La4Co3As9Pt2 (F-43m); ML-r²SCAN; plasma frequency: 2.33 eV
lithium zinc tantalum sulfide (Li3Zn4TaS8) (P-4), (102) facet; ML-r²SCAN; surface energy: 0.48 J/m²
MnFeF4 (Pnc2), Mn and Fe on each other's sites, charge: 0; ML-r2SCAN+U; energy to exchange two nearby atoms: 0.43 eV
tantalum phosphide (Ta3P2) (P4/mbm), (301) facet; ML-r²SCAN; work function: 4.14 eV
glassy Si0.86Sc0.14OxNy (N/(N+O) = 0.2); ML-HSE (remark: a learned potential made the glass); estimated gap with tail states: 4.58 eV
nickel gadolinium antimonide (Ni2Gd3Sb3) (P-1); ML-r2SCAN+rVV10; formation energy: -0.96 eV per atom
mercury beryllium tin arsenide (HgBeSn2As4) (I-4), (100) facet; ML-RPBE; ionization energy: 4.96 eV
lanthanum gallium oxide (LaGaO3) (R-3c), point defect N_O; ML-r2SCAN with HSE06 band edges (remark: further charges may be stable); transition level above valence band (0/-1): 1.92 eV